| Compound | Theory | Remark | Threshold shift [V] |
|---|---|---|---|
| amorphous SiO2/HfO2 with an oxide layer of Mo, at 3.6×10¹⁴ cations/cm² | ML-r²SCAN | a learned potential made the glass; this method failed a lab check; the HfO2 is largely crystalline | -0.245 |